# Estimates from a network trained on simulations for real and hypothetical materials (not first-principles results)

Rh15Zn10Nb2Ta3 in P6mm, No. 183
functional: ML-r²SCAN, quasi-harmonic to first order
mean linear thermal expansion coefficient at room temperature from r2SCAN: 9.0 ppm/K

Lu3Ta2AsO12 in Amm2
functional: ML-r2SCAN meta-GGA
direction-averaged coefficient of linear thermal expansion (CLTE) at room temperature: 4.9 ppm/K

Zr8GeSi7 in P-1
functional: ML-r²SCAN, quasi-harmonic to first order
mean linear thermal expansion coefficient at room temperature from r2SCAN: 7.7 ppm/K

Au3Pt9Mo3Cd2 in P4/mmm, No. 123
functional: ML-r²SCAN, quasi-harmonic to first order
mean linear thermal expansion coefficient at room temperature from r2SCAN: 11.0 ppm/K

In2MnCa2O4 in Pnnm, No. 58
functional: ML-r²SCAN, quasi-harmonic to first order
mean linear thermal expansion coefficient at room temperature from r2SCAN: 12.1 ppm/K

BeZn2Hg5Te4S4 in P-1
functional: ML-r²SCAN+rVV10
direction-averaged coefficient of linear thermal expansion (CLTE) at room temperature: 6.9 ppm/K

Ca2LiNaAs2O8 in Cmcm, No. 63
functional: ML-r²SCAN, quasi-harmonic to first order
mean linear thermal expansion coefficient at room temperature from r2SCAN: 16.0 ppm/K

CuZn2GaS4 in I-42m
functional: ML-r²SCAN, quasi-harmonic to first order
mean linear thermal expansion coefficient at room temperature from r2SCAN: 8.5 ppm/K

Ba2TiO4 in Pbca
functional: ML-r²SCAN, quasi-harmonic to first order
mean linear thermal expansion coefficient at room temperature from r2SCAN: 11.8 ppm/K

BaMgO2 in P4/nmm
functional: ML-r2SCAN meta-GGA
direction-averaged coefficient of linear thermal expansion (CLTE) at room temperature: 12.6 ppm/K

Nb8LaO14 in Pbam, No. 55
functional: ML-r2SCAN meta-GGA
direction-averaged coefficient of linear thermal expansion (CLTE) at room temperature: 6.1 ppm/K

Ni7Gd2 in R-3m, No. 166
functional: ML-r²SCAN, quasi-harmonic to first order
mean linear thermal expansion coefficient at room temperature from r2SCAN: 11.1 ppm/K

AlTi7ScN7 in Ama2, No. 40
functional: ML-r²SCAN+rVV10, quasi-harmonic to first order
mean linear thermal expansion coefficient at room temperature from r2SCAN: 6.7 ppm/K

InCo3Ti2 in P-3m1, No. 164
functional: ML-r2SCAN meta-GGA
direction-averaged coefficient of linear thermal expansion (CLTE) at room temperature: 9.5 ppm/K

C3H5N5O in P21/c
functional: ML-r2SCAN meta-GGA
direction-averaged coefficient of linear thermal expansion (CLTE) at room temperature: 22.7 ppm/K

YAl3Tm4O12 in P321, No. 150
functional: ML-r2SCAN meta-GGA
direction-averaged coefficient of linear thermal expansion (CLTE) at room temperature: 7.0 ppm/K